ML estimates for materials that may not exist (not first-principles results)

F₂Zn (space group P2₁/c, monoclinic) | ML-PBEsol+U (remark: without LO-TO splitting) | top optical phonon: 497 cm-1
Sr2CaFe6Ru3O15 (space group P212121) | ML-DFT-r2SCAN | mean linear thermal expansion at 300 K: 8.7 ppm/K
Y2Zr2O7 (space group C2/m), Cu on O's site, in the growth that favours it most | ML-r2SCAN with HSE06 band edges (remark: further charges may be stable) | formation energy with Fermi level in mid gap: 1.98 eV
As₂RaSe₄ (space group P2₁/c, monoclinic) | ML-r2SCAN+rVV10 | shear modulus: 13.3 GPa
As(0001)/MoSi₂N₄ monolayer | ML-r2SCAN+rVV10 with HSE06 band edges (remark: this method failed a lab check) | electron barrier: 0.87 eV
FeO₅SbZn (space group P2₁2₁2₁, orthorhombic) | ML-r2SCAN+U | bulk modulus: 136 GPa
La₂NbO₄ (space group I4/m, tetragonal) | ML-r2SCAN+rVV10 | predicted band gap: 0.35 eV
Bi₂TeY₃ (space group F222, orthorhombic) | ML-r2SCAN+rVV10 | shear modulus: 37.2 GPa